Estimated by a model fitted to DFT

ZrO2 [P21/c, #14], interstitial N (N_{i}) diffusion, monoclinic, singly positive
functional: ML-r2SCAN
migration barrier: 2.26 eV

SiC [F-43m], Ta migration by the interstitial mechanism, 3C, charge 0
functional: estimated HSE06
migration barrier: 1.76 eV

InP [F-43m, #216], interstitial Zr (Zr_{i}) diffusion, zinc-blende, doubly positive
functional: ML-predicted r2SCAN
migration barrier: 1.5 eV

GeO2 [P42/mnm, #136], interstitial C (C_{i}) diffusion, rutile, net charge +4
functional: estimated HSE06
migration barrier: 1.23 eV

TiC [Fm-3m], Zr migration by the vacancy mechanism, rock-salt, on C's site, paired with a vacancy of C
functional: surrogate r2SCAN
migration barrier: 4.84 eV

GaSb [F-43m, #216], interstitial Ti (Ti_{i}) diffusion, zinc-blende, net charge 0
functional: ML-r2SCAN
migration barrier: 1.21 eV

YOF [R-3m], Pt migration by the interstitial mechanism, rhombohedral, charge 0
functional: ML-estimated r2SCAN
migration barrier: 1.53 eV

HfSiO4 [I41/amd, #141], interstitial B (B_{i}) diffusion, zircon-type, singly positive
functional: surrogate HSE06
migration barrier: 1.22 eV

Ga2O3 [C2/m], Se migration by the vacancy mechanism, β-phase, on O's site, paired with a vacancy of O, charge +2
functional: ML-r2SCAN
migration barrier: 2.35 eV

ZnO [P63mc], Se migration by the vacancy mechanism, wurtzite, on O's site, paired with a vacancy of O, charge 0
functional: ML-r2SCAN
migration barrier: 2.81 eV

Si2N2O [Cmc21], Ta migration by the interstitial mechanism, orthorhombic, charge +3
functional: ML-estimated HSE06
migration barrier: 1.21 eV

ZnSe [F-43m, #216], diffusion of Zn-site W via Zn vacancies, zinc-blende, singly negative
functional: ML-r2SCAN
migration barrier: 1.84 eV